Neural-network predictions for real and hypothetical materials (not first-principles results).

(202̄5)-oriented Ga₆Ti₇ surface (space group R3̄m) by ML-r2SCAN meta-GGA => surface energy σ 1.8 J m⁻²
(101̄4)-oriented YTi₅C₄H₂ surface (space group P3̄m1) by ML-RPBE => RPBE adsorption energy of CH₃ 0.1 eV
ThAu2Si2 (space group Im-3) by ML-r2SCAN, quasi-harmonic to first order => r²SCAN orientation-averaged coefficient of linear thermal expansion at 300 K 12 ×10⁻⁶ K⁻¹
CaF2-type nickel disilicide (110)/t-ZrO₂(100) stack by ML-r2SCAN+rVV10 with HSE06 band edges (remark: this method failed a lab check) => Φ_Bn 1.5 eV
CaMnP2O7 (space group C2) by ML-r2SCAN+U => electron effective mass m* 0.5 mₑ
CdTeO3 (space group P21/c) by ML-r2SCAN meta-GGA => electron effective mass m* 1.5 mₑ
1L tin monoxide in contact with molybdenum disilicide (110) by ML-r2SCAN+rVV10 with HSE06 band edges (remark: this method failed a lab check) => Φ_Bn 1.6 eV
(102)-oriented KCsSiTeS₂ surface (space group C2/m), from the bulk band edges by ML-r2SCAN+rVV10 => VBM depth below vacuum 4.4 eV